Estimated by a model fitted to DFT

h-BN [P63/mmc], Se on N's site next to Se on N's site | surrogate hybrid DFT (HSE06) | binding energy E_b (neutral pair from neutral constituents, positive means attraction): 1.02 eV